1. monolayer MoS2 on Mo(100): ML-r2SCAN+rVV10 with HSE06 band edges (remark: this method failed a lab check) n-type SBH 0.79 eV
2. 1L-SnO contacted by Co(101̄0): ML-r2SCAN+rVV10 with HSE06 band edges (remark: this method failed a lab check) n-type SBH 1.78 eV